{"formula": "LaGa2Ni3Ge2Pd6", "sg": "P6/mmm, No. 191", "xc": "ML-r2SCAN", "interband ε_2 at 2 eV": 20.3}
{"formula": "Co7Sc4Ge6", "sg": "Im-3m, No. 229", "xc": "ML-r2SCAN", "interband ε_2 at 2 eV": 26.5}
{"formula": "AgSi4Zn2", "sg": "Im-3, No. 204", "xc": "ML-r2SCAN", "interband ε_2 at 2 eV": 23.3}
{"formula": "CuGa15Sr3Si6", "sg": "P4mm, No. 99", "xc": "ML-r2SCAN", "interband ε_2 at 2 eV": 30.7}
{"formula": "SrNi2Ga9", "sg": "P6/mmm", "xc": "ML-r2SCAN", "interband ε_2 at 2 eV": 33.8}
{"formula": "VWMn", "sg": "P4/nmm", "xc": "ML-r2SCAN", "interband ε_2 at 2 eV": 28.4}
{"formula": "Co3V2BaS8", "sg": "I4/mmm, No. 139", "xc": "ML-r2SCAN+rVV10", "interband ε_2 at 2 eV": 9.8}
{"formula": "Ca3Ge4AsPd4Rh2", "sg": "P3m1, No. 156", "xc": "ML-r2SCAN", "interband ε_2 at 2 eV": 12.5}
{"formula": "Ir4TiLa2As3", "sg": "P-4m2, No. 115", "xc": "ML-r2SCAN", "interband ε_2 at 2 eV": 15.7}
{"formula": "Sn3Y5Ge2Se10O5", "sg": "P4/nmm, No. 129", "xc": "ML-r2SCAN", "interband ε_2 at 2 eV": 3.37}
{"formula": "CaSi3", "sg": "I4/mmm, No. 139", "xc": "ML-r2SCAN", "interband ε_2 at 2 eV": 21.8}
{"formula": "InAl3Ti8Hf4", "sg": "P2_1, No. 4", "xc": "ML-r2SCAN", "interband ε_2 at 2 eV": 22.7}